GdIn3O6 in Ibca, No. 73 by ML-r2SCAN → hole eff. mass 3.8 m₀
N2O10S3V2 in P3m1, No. 156 by ML-r2SCAN+rVV10 → hole eff. mass 8.5 m₀
Cs5O6Pu in C2/m, No. 12 by ML-r2SCAN+U → hole eff. mass 3.5 m₀
AlBe4C2N in P3m1, No. 156 by ML-HSE06 with spin-orbit coupling where it matters, averaged at 300 K → direction-averaged hole mass from HSE06 0.72 m₀
NaLa3Mn2O9 in P-3m1 by ML-r2SCAN+U → hole eff. mass 2.96 m₀
Mg3MnMoS12V3 in Pc, No. 7 by ML-r2SCAN → hole eff. mass 3.9 m₀
Cu2Se3SiTeZn in Cm, No. 8 by ML-r2SCAN+rVV10, averaged at 300 K → mean hole effective mass mh* 0.56 m₀
MoO6Ra2Y in I4/mmm, No. 139 by ML-r2SCAN+U → hole eff. mass 4.5 m₀
CsO8RhW2 in P-3, No. 147 by ML-r2SCAN → hole eff. mass 6.1 m₀
Cd2HgTe4Zn in P-4m2, No. 115 by ML-r2SCAN+rVV10 → hole eff. mass 0.52 m₀
AgCs2O4Pd in Amm2, No. 38 by ML-r2SCAN → hole eff. mass 4.1 m₀
Ba10Ge3O20Sn2 in Amm2, No. 38 by ML-r2SCAN → hole eff. mass 5.3 m₀
Bi2O7RhSb in Imma, No. 74 by ML-r2SCAN+U → hole eff. mass 2.26 m₀
La4Ga3RuO12 in P-1 by ML-r2SCAN+U → hole eff. mass 8.7 m₀
Be2P2Sr in P-3m1, No. 164 by ML-r2SCAN → hole eff. mass 0.38 m₀
AgCrHfS4 in Cm, No. 8 by ML-r2SCAN → hole eff. mass 0.82 m₀